Estimated by a model fitted to DFT

rhombohedral LaAlO3, interstitial Pd in charge state +1
functional: ML-predicted r2SCAN
migration barrier: 1.75 eV

In2O3 [Ia-3], migration of interstitial Ga, bixbyite, charge +1
functional: ML-estimated r2SCAN
migration enthalpy: 1.1 eV

monoclinic ZrO2, interstitial Mg atom, q = 0
functional: ML-r2SCAN
migration barrier: 2.24 eV

Al2O3 [R-3c], vacancy-mediated Na diffusion, corundum, on Al's site, paired with a vacancy of Al, charge -5
functional: surrogate r2SCAN
diffusion barrier: 2.4 eV

GaN [P63mc], 0 state of interstitial Te, wurtzite
functional: ML-r2SCAN
migration barrier: 1.21 eV

SiC [P63mc], Nb migration by the interstitial mechanism, 4H, charge +2
functional: ML-estimated r2SCAN
activation energy for migration: 2.81 eV

GaP [F-43m], La hopping via vacancies, zinc-blende, on Ga's site, paired with a vacancy of Ga, charge -3
functional: ML-predicted r2SCAN
rate-limiting migration barrier: 2.49 eV

ZnO [P63mc], interstitial B atoms with charge +1, wurtzite
functional: ML-estimated r2SCAN
migration barrier: 1.06 eV

SnO2, 0 state of the interstitial Pt atom, rutile
functional: surrogate r2SCAN
hopping barrier for long-range diffusion: 0.63 eV

CaF2 [Fm-3m], interstitial Ta diffusion, fluorite-type, charge +3
functional: ML-r2SCAN
diffusion barrier: 2.55 eV

zinc-blende ZnSe, 0 state of Pt interstitial
functional: ML-estimated HSE06
migration barrier: 0.67 eV

Y3Al5O12 [Ia-3d], interstitial N diffusion, garnet, charge +1
functional: estimated HSE06
rate-limiting migration barrier: 1.35 eV

HfO2 [P21/c], interstitial palladium diffusion, monoclinic, charge +1
functional: ML-predicted HSE06
migration barrier: 2.93 eV

Cu [Fm-3m], vacancy-assisted Cr on Cu sites (with V_Cu), fcc
functional: ML-predicted r2SCAN
migration barrier: 0.76 eV

WS2 [P63/mmc], migration of interstitial Mo, bulk 2H, charge +1
functional: ML-r2SCAN
kinetic barrier to long-range diffusion: 1.27 eV

Hf0.5Zr0.5O2 in hafnia's polar orthorhombic form, with Hf and Zr in alternate (001) planes, Fe in interstitial configuration carrying total charge 0
functional: ML-estimated HSE06
long-range migration barrier: 1.53 eV